Surrogate-model predictions

wurtzite AlN (space group P63mc), Ca atom occupying an Al site next to a Mo atom occupying an Al site
functional: ML-HSE06
remark: shallow levels aren't counted
+1/0 charge-state transition energy above the VBM: 2.43 eV